Estimated by a model fitted to DFT

surrogate DFT-HSE06 run on monoclinic ZrO2 (No. 14), complex of gallium on the oxygen site and barium on the zirconium site (Ga_O–Ba_Zr) finished: Eb for Ba_Zr (q = 0) + Ga_O (q = +5) → (Ba_Zr-Ga_O) (q = +5) (positive if bound) = 1.73 eV
estimated DFT-HSE06 run on low quartz (SiO2), complex of the chromium interstitial and sulfur on the oxygen site (Cr_i–S_O) finished: Eb for neutral pair from neutral constituents (positive if bound) = 0.48 eV
surrogate DFT-HSE06 run on ceria (CeO2), complex of sodium on the cerium site and fluorine on the oxygen site (Na_Ce–F_O) finished: Eb for F_O (q = +1) + Na_Ce (q = -3) → (F_O-Na_Ce) (q = -2) (positive if bound) = 0.81 eV
surrogate DFT-HSE06 run on GaP, complex of carbon on the phosphorus site and beryllium on the gallium site (C_P–Be_Ga) finished: Eb for neutral pair from neutral constituents (positive if bound) = -0.41 eV
surrogate DFT-HSE06 run on diamond-cubic Ge (Fd-3m), Te on Ge's site next to interstitial Li finished: Eb for neutral pair from neutral constituents (positive if bound) = 0.06 eV
ML-predicted DFT-HSE06 run on bromellite (BeO), complex of zirconium on the beryllium site and boron on the beryllium site (Zr_Be–B_Be) finished: Eb for B_Be (q = -3) + Zr_Be (q = 0) → (B_Be-Zr_Be) (q = -3) (positive if bound) = 2.94 eV
ML-estimated DFT-HSE06 run on monoclinic HfO2 (P21/c), Ca on Hf's site next to Re on Hf's site finished: Eb for Ca_Hf (q = -2) + Re_Hf (q = +3) → (Ca_Hf-Re_Hf) (q = +1) (positive if bound) = 1.63 eV
ML-predicted DFT-HSE06 run on GaN, complex of oxygen on the nitrogen site and hafnium on the gallium site (O_N–Hf_Ga) finished: Eb for Hf_Ga (q = +1) + O_N (q = +1) → (Hf_Ga-O_N) (q = +2) (positive if bound) = -0.52 eV
ML-estimated DFT-HSE06 run on AlN, complex of the carbon interstitial and potassium on the aluminum site (C_i–K_Al) finished: Eb for K_Al (q = -1) + C_i (q = +1) → (K_Al-C_i) (q = 0) (positive if bound) = 3.11 eV
ML-predicted DFT-HSE06 run on α-Al2O3 (No. 167), complex of tin on the aluminum site and carbon on the oxygen site (Sn_Al–C_O) finished: Eb for C_O (q = +4) + Sn_Al (q = +1) → (C_O-Sn_Al) (q = +5) (positive if bound) = -1.22 eV
surrogate DFT-HSE06 run on cubic BN, complex of chlorine on the nitrogen site and beryllium on the boron site (Cl_N–Be_B) finished: Eb for EF at the CBM (positive if bound) = 0.88 eV
ML-predicted DFT-HSE06 run on cubic Sc2O3 (Ia-3), Al on Sc's site next to Cd on Sc's site finished: Eb for Al_Sc (q = 0) + Cd_Sc (q = 0) → (Al_Sc-Cd_Sc) (q = 0) (positive if bound) = 0.28 eV
ML-predicted DFT-HSE06 run on alpha-SnO (No. 129), complex of tellurium on the oxygen site and fluorine on the oxygen site (Te_O–F_O) finished: Eb for F_O (q = +1) + Te_O (q = 0) → (F_O-Te_O) (q = +1) (positive if bound) = 0.2 eV
ML-DFT-HSE06 run on 4H-SiC (No. 186), complex of a carbon vacancy defect and lutetium on the silicon site (Vac_C–Lu_Si) finished: Eb for neutral pair from neutral constituents (positive if bound) = 4.28 eV
ML-DFT-HSE06 run on GaAs, complex of the chromium interstitial and indium on the gallium site (Cr_i–In_Ga) finished: Eb for In_Ga (q = 0) + Cr_i (q = 0) → (In_Ga-Cr_i) (q = 0) (positive if bound) = 0.08 eV
ML-predicted DFT-HSE06 run on quartz-type GeO2, complex of strontium on the germanium site and sulfur on the oxygen site (Sr_Ge–S_O) finished: Eb for S_O (q = +2) + Sr_Ge (q = +1) → (S_O-Sr_Ge) (q = +3) (positive if bound) = 4.26 eV